Compound  Space group  Case  Functional  Remark  Result
Ni2PdP  Cmcm  -  ML-r2SCAN, quasi-harmonic to first order  -  r2SCAN-calculated average linear thermal expansivity at T = 300 K 12.3 ×10⁻⁶ K⁻¹
K2P2O5F2  C2/c  -  ML-DFT-HSE06  -  predicted band gap Eg 7.15 eV
Ho9Cu3Ag2SnS21(011) surface  P2/c  from the bulk band edges  ML-DFT-HSE06  4f levels left out  VBM depth below vacuum 6.09 eV
Zr2Mn9FeCu2F4  P4/m  -  ML-DFT-r2SCAN  -  predicted band gap Eg 0.00 eV
Nb2BP  P63/mmc  neutral B vacancy defect (Vac_B), at the B-rich extreme  ML-DFT-PBEsol  -  defect formation enthalpy ΔHf 2.45 eV
junction between PbZr0.5Hf0.5O3 and lanthanum scandate, strained to YInO3 (001)  -  -  an ML model of a dielectric-dependent hybrid with spin–orbit coupling  this method failed a lab check  conduction band offset of LaScO3 with respect to PbZr0.5Hf0.5O3 2.14 eV
Sb0.46Se0.42S0.12 glass  -  -  ML-r2SCAN with HSE06's shift  a learned potential made the glass; this method failed a lab check  predicted Eg (Tauc) 1.15 eV
Rb2Sr3Br8  C2/m  -  ML-r2SCAN+rVV10  -  effective hole mass 8.4 m_0
cubic yttrium dodecaboride (100) on top of pyroxene-type BiGaO3(001)  -  -  ML-r2SCAN+rVV10 with HSE06 band edges  this method failed a lab check  barrier height ΦBn 0.67 eV
CaCu5-type YCo5  -  Co vacancy (Vac_Co) diffusion, path: the easiest  ML-r2SCAN on a learned potential's paths  -  migration energy 0.84 eV
MoP2  Pnma  (102) surface  ML-RPBE  -  E_vac − EF 4.76 eV
Fm-3m SrF2(110) on F-43m ScNiBi(110)  -  -  ML-r2SCAN+rVV10  this method failed a lab check  work of interfacial separation 0.91 J/m2
β-Al0.25In0.25Ga1.5O3/β-Al1.25Ga0.75O3 on β-Al1.25In0.5Ga0.25O3(010)  -  -  an ML model of a dielectric-dependent hybrid with spin–orbit coupling  this method failed a lab check  valence band offset of β-Al0.25In0.25Ga1.5O3 with respect to β-Al1.25Ga0.75O3 0.08 eV
ZrIr2In2  P4/nmm  -  ML-r2SCAN+rVV10  -  B0 157 GPa
Sc6In2C  Fm-3m  (110) surface  ML-DFT-r2SCAN  -  surface energy σ 1.51 J/m2
Li2Al2CdAs6  Pca21  -  ML-DFT-r2SCAN  -  average electron effective mass 0.44 m_0